# Output of a DFT surrogate for materials that may not exist

We ran ML-DFT (r2SCAN) on Sc4MgO5 (I4/m) and found that its reflectance (633 nm) is 80.5 %.
We ran ML-DFT (r2SCAN) on Ni7Ir4Mg3 (C2/m) and found that its reflectance (633 nm) is 65.3 %.
When Sr2YGa4In3 (P-4m2) is calculated with ML-DFT (r2SCAN), the reflectance (633 nm) is 58.4 %.
We ran ML-r²SCAN+rVV10 on Ba2InBi5Au8 (C2/m) and found that its reflectance (633 nm) is 61.6 %.
We ran ML-DFT (r2SCAN) on Rh2Zn9VMgEr3 (R-3m) and found that its reflectance (633 nm) is 60.1 %.
We ran ML-DFT (r2SCAN) on BaCaFe4 (Immm) and found that its reflectance (633 nm) is 51.3 %.
When Nb2AgIr (Ama2) is calculated with ML-DFT (r2SCAN), the reflectance (633 nm) is 60.4 %.
We ran ML-DFT (r2SCAN) on Ag4Sr3Sn2 (C2/m) and found that its reflectance (633 nm) is 58.1 %.